crystal, space group, case, functional, remark, result
triclinic Fe3(Ta2O7)2, P-1, -, ML-r2SCAN+U and HSE06, -, largest ωLO among the polar modes 890 cm^-1
monoclinic LaAg3F6, P21/c, -, ML-r2SCAN meta-GGA, -, max. phononic bandgap width 32 cm^-1
orthorhombic Al2GaBiN4, Pmn21, at 300 K, ML-r2SCAN meta-GGA, -, CV 2.3 MJ/(m³ K)
tetragonal SrWNiP2, I-4m2, -, ML-r2SCAN meta-GGA, -, S-wave velocity VS 2.4 km/s
antimony(0001)–bixbyite-structured scandium oxide (110) interface, -, -, ML-r2SCAN+rVV10, this method failed a lab check, work of adhesion (capped at twice the metal surface energy) 0.42 J/m^2
rhombohedral La2Al2Se, R-3m, -, ML-r2SCAN+rVV10, -, percentage of solar radiation absorbed by an opaque slab 53 %
Ca3AgGa, Cmcm, -, ML-r2SCAN meta-GGA, -, imaginary dielectric function ε2 (interband only) at 3 eV 5.0
monoclinic InAl2As3, Cc, arsenic-on-indium antisite (AsIn), ML-HSE06 hybrid DFT, further charges may be stable, (+/0) donor level below the conduction band 1.1 eV
hexagonal Cr4GeAsN2, P-6m2, -, ML-r2SCAN meta-GGA, -, percentage of solar radiation absorbed by an opaque slab 47 %
trigonal mercury monoxide, P3m1, -, ML-r2SCAN meta-GGA, -, max. phononic bandgap width 163 cm^-1
orthorhombic Zr5PS4, Immm, -, ML-r2SCAN meta-GGA, -, elastic stiffness constant C44 39 GPa
Ca2Al3GaGe4, P-4m2, -, ML-r2SCAN meta-GGA, -, Fermi-level density of states g(EF) in the presence of SOC 0.26 per eV per atom